{"formula": "Sr2CaBr2O2", "sg": "Pmmn", "xc": "ML-r2SCAN", "formation energy [eV/atom]": -2.79}
{"formula": "monoclinic Ba2BeI6", "sg": "P2_1/c", "case": "(10-4)-oriented surface", "xc": "ML-r²SCAN+rVV10", "surface energy [J/m2]": 0.24}
{"formula": "interface between amorphous Y0.6Nb0.4O1.9 and GaN", "xc": "ML-r²SCAN with hybrid band edges", "remark": "a learned potential made the glass; this method failed a lab check", "electron barrier [eV]": 1.15}
{"formula": "a-Ga22.1Si7W6O65", "xc": "ML-r²SCAN with HSE06's shift", "remark": "a learned potential made the glass; this method failed a lab check", "estimated Tauc gap [eV]": 4.42}
{"formula": "tetragonal Li2UTaVSe6", "sg": "P4/nmm", "xc": "ML-r2SCAN", "plasma frequency [eV]": 0.93}
{"formula": "Sc(0001)/Sc2Si2O7(110) stack", "xc": "ML-r²SCAN+rVV10", "remark": "this method failed a lab check", "work of separation [J/m²]": 1.87}
{"formula": "rhombohedral TiP2H", "sg": "R3m", "xc": "ML-r²SCAN, from the Fermi surface", "mean plasma frequency [eV]": 4.17}
{"formula": "Al0.1875Ga0.8125As0.4375P0.5625/AlAs interface, strained to GaAs (110)", "xc": "ML-HSE06 + spin-orbit coupling", "remark": "this method failed a lab check", "electron barrier from the first layer into the second [eV]": -0.15}
{"formula": "orthorhombic ZrFe2", "sg": "Cmcm", "case": "(011)-oriented surface", "xc": "ML-r2SCAN", "work function [eV]": 3.62}
{"formula": "Ca14Si3I12Br4", "sg": "P21/m", "xc": "ML-r²SCAN+rVV10", "electron effective mass [m_e]": 0.57}
{"formula": "amorphous cobalt-iron-boron alloy (48 at.% Co, 32 at.% Fe and 20 at.% B)", "xc": "ML-r2SCAN", "remark": "a learned potential made the glass; the modulus is about 15% above a fully relaxed glass's", "Young's modulus [GPa]": 180}
{"formula": "In0.5Al0.125Ga0.375As/AlP interface, strained to In0.375Al0.625As (001)", "xc": "ML-HSE06 + spin-orbit coupling", "remark": "this method failed a lab check", "electron barrier from the first layer into the second [eV]": 0.07}